These notes report only estimates from a machine-learned model of what the named methods would give, not calculations or measurements. Some random noise has been added.

Here the neutral binding energy (referenced to the two isolated neutral defects, positive if pairing is favoured) for the H_Ge substitutional defect with interstitial Cu as its nearest neighbour in germanium is given by ML-estimated HSE06 as 2.5 eV.
Turning to the first-neighbour pair formed by the Fe-on-Ge substitution and an extra Au atom between lattice sites in SiGe, ordered as zinc blende (the real alloy is random) (remark: all defects neutral), the ML-estimated HSE06 defect-pair binding energy amounts to 1.2 eV.
At the ML-estimated HSE06 level, the attachment energy (one extra neutral interstitial joining a neutral cluster, positive if bound) for an extra W atom between lattice sites held at a vacant site bordered by three Sb in substitutional positions in germanium is 2.1 eV.
The ML-estimated HSE06 functional places the vacancy-dopant cluster binding energy (amount by which the neutral cluster lies below all its isolated neutral parts) for the vacancy-centred Zn2BeV cluster in Si at 5.0 eV.
Density functional theory with ML-estimated HSE06 puts the binding energy (neutral pair relative to its separate neutral parts, positive if bound) for a substitutional Mg atom and an interstitial C atom in adjacent positions in the silicon lattice at 2.53 eV.
